Learned estimates of DFT results for possibly hypothetical materials (not calculations)

an ML model of a learned potential predicts that amorphous Sr78Si22 oxynitride with 10% N has a density (d) of 4.14 g cm⁻³.
an ML model of a learned potential gives amorphous Mg-Si-La-O-N (cation ratio Mg:Si:La = 44:32:24, N/(N+O) = 0.26) a density (d) of 4.02 g cm⁻³.
an ML model of a learned potential gives amorphous Ga–Ge–S (10 at.% Ga, 6 at.% Ge and 84 at.% S) a density (d) of 2.31 g cm⁻³.
an ML model of a learned potential predicts that amorphous Si0.69Mg0.27Al0.04Ox has a density (d) of 2.39 g cm⁻³.
an ML model of a learned potential gives amorphous Si–Sb–Se (6 at.% Si, 10 at.% Sb and 84 at.% Se) a density (d) of 4.23 g cm⁻³.
an ML model of a learned potential predicts that amorphous Mg0.46Ti0.32Sc0.22Ox has a density (d) of 3.79 g cm⁻³.
an ML model of a learned potential predicts that amorphous Ge–Si–Se–S (3 at.% Ge, 13 at.% Si, 72 at.% Se and 12 at.% S) has a density (d) of 3.43 g cm⁻³.
an ML model of a learned potential gives amorphous Sb90Sr10 oxynitride with 18% N a density (d) of 4.98 g cm⁻³.
an ML model of a learned potential predicts that amorphous La-Si-O-N (cation ratio La:Si = 53:47, N/(N+O) = 0.11) has a density (d) of 4.82 g cm⁻³.
an ML model of a learned potential predicts that amorphous As67Ta21Sr12 oxide has a density (d) of 4.61 g cm⁻³.
an ML model of a learned potential gives amorphous Ge–As–S (18 at.% Ge, 18 at.% As and 64 at.% S) a density (d) of 2.64 g cm⁻³.
an ML model of a learned potential gives amorphous Ti46Si46Sr8 oxynitride with 10% N a density (d) of 3.30 g cm⁻³.
an ML model of a learned potential gives amorphous Ga–As–Se–S (9 at.% Ga, 39 at.% As, 43 at.% Se and 9 at.% S) a density (d) of 4.25 g cm⁻³.
an ML model of a learned potential predicts that amorphous Sr51Ta25Si24 oxide has a density (d) of 5.00 g cm⁻³.
an ML model of a learned potential gives amorphous Si10S7Se83 a density (d) of 3.65 g cm⁻³.
an ML model of a learned potential gives amorphous Al0.37Si0.37La0.26Ox a density (d) of 3.69 g cm⁻³.